Cs₅ZnSn₆ (P2/m) / ML-r2SCAN / average sound speed v$_{avg}$: 1.39 km s⁻¹
Cu$_2$Ge$_2$MoTe$_5$ (P312) / ML-r2SCAN+rVV10 / reflectivity (550 nm): 43.4 %